Estimates, from a fitted model

Each compound, then its ML-estimated highest phonon frequency ω_max [cm⁻¹]
TiNb$_2$TeO$_{10}$ | 949
ordered Sn$_{0.5}$Ge$_{0.5}$O$_2$ | 852
Cu$_3$SeS$_3$Cl | 389
Li$_3$Ta$_{0.6}$Nb$_{0.4}$B$_{0.076}$O$_{4.115}$ | 859
Be3P2 | 677
Hg$_{0.7}$Mn$_{0.3}$Se | 221
Ti2PdI | 260
TbSbSe$_2$O | 433
SeSb | 199
SrCrSeO$_6$ | 771
CoSiN$_2$ | 951
SrGaGeH | 1143
Rb$_4$SnI$_6$ | 115
Y2SCl4 | 346
Tb$_2$MnZnH$_2$O$_7$ | 1473
EuMo$_2$P$_5$O$_{20}$ | 1311